Estimated by a model fitted to DFT

[surrogate r²SCAN+rVV10] P-3m1 Tm2O2S (0001)/I41/amd ScPO4 (100) stack: work of separation per unit area = 1.1 J m⁻²
[surrogate r²SCAN+rVV10] Fm-3m Ir2P (100)/Im-3m V (100) stack: work of separation per unit area = 6.6 J m⁻²
[surrogate r²SCAN+rVV10] Fm-3m VH2 (111)/Fm-3m ScS (100) stack: work of separation per unit area = 1.1 J m⁻²
[surrogate r²SCAN+rVV10] Co (0001)/B-terminated AlB2 (0001) stack (remark: this method has passed no lab check, and failed one on pairs that react): interface separation energy = 4.2 J m⁻²
[surrogate r²SCAN+rVV10] P63/mmc Ti3AlC2 (0001)/Pm-3m ScPt (110) stack: work of separation per unit area = 3.4 J m⁻²
[surrogate r²SCAN+rVV10] Pm-3m NiAl (110)/Fm-3m PtSn2 (111) stack: work of separation per unit area = 1.7 J m⁻²
[surrogate r²SCAN+rVV10] Pnnm In4Se3 (010)/F-43m GaAs (100) stack: work of separation per unit area = 0.5 J m⁻²
[surrogate r²SCAN+rVV10] Fm-3m Ag (110)/Fm-3m Rb2PtCl6 (111) stack (remark: this method failed a lab check: work of separation): work of separation per unit area = 0.7 J m⁻²
[surrogate r²SCAN+rVV10] P21/m HfS3 (001)/Pbcn Rh2O3 (001) stack: work of separation per unit area = 0.6 J m⁻²
[surrogate r²SCAN+rVV10] P-4m2 InGaAs2(001) [zincblende (100)] on I41/a BaWO4(001): work of separation per unit area = 0.7 J m⁻²
[surrogate r²SCAN+rVV10] P-62m Pd2Ge (10-10)/Fm-3m NaI (110) stack (remark: this method failed a lab check: work of separation): work of separation per unit area = 0.8 J m⁻²
[surrogate r²SCAN+rVV10] Ni (001)/RhSi (001) stack (remark: this method has passed no lab check, and failed one on pairs that react): interface separation energy = 3.8 J m⁻²
[surrogate r²SCAN+rVV10] I41md TaP(103) on Pm-3m KHgF3(100) (remark: this method failed a lab check: work of separation): work of separation per unit area = 2 J m⁻²
[surrogate r²SCAN+rVV10] P63/mcm Zr5Al3C(10-11) on R-3m KPrS2(10-14) (remark: this method failed a lab check: work of separation): work of separation per unit area = 1.3 J m⁻²
[surrogate r²SCAN+rVV10] Hf (0001)/TiC (110) stack (remark: this method has passed no lab check, and failed one on pairs that react): interface separation energy = 4.9 J m⁻²
[surrogate r²SCAN+rVV10] Ca (001)/HfSi (210) stack (remark: this method has passed no lab check, and failed one on pairs that react): interface separation energy = 1.7 J m⁻²
[surrogate r²SCAN+rVV10] C2/m Ni3Sn4 (100)/Fm-3m ScAs (100) stack: work of separation per unit area = 2 J m⁻²
[surrogate r²SCAN+rVV10] Pm-3m CuAu3 (110)/Cmcm ZrGe2 (021) stack: work of separation per unit area = 2.1 J m⁻²
[surrogate r²SCAN+rVV10] Fe (110)/BeAl2O4 (101) stack (remark: this method failed a lab check: a work of adhesion's change between two substrates): interface separation energy = 1.5 J m⁻²
[surrogate r²SCAN+rVV10] P63/mmc Be (0001)/Pm-3m VIr3 (111) stack: work of separation per unit area = 4.7 J m⁻²
[surrogate r²SCAN+rVV10] Pm-3m NdB6 (111)/I41md NbAs (101) stack: work of separation per unit area = 1.8 J m⁻²
[surrogate r²SCAN+rVV10] P21/c MoO2(100) on Pnma IrGe(011): work of separation per unit area = 1.1 J m⁻²
[surrogate r²SCAN+rVV10] Fm-3m YB12 (111)/Pnma TcP3 (100) stack (remark: this method failed a lab check: work of separation): work of separation per unit area = 2.7 J m⁻²
[surrogate r²SCAN+rVV10] Pna21 BeSiN2 (010)/P63mc GaN (10-10) stack: work of separation per unit area = 2.2 J m⁻²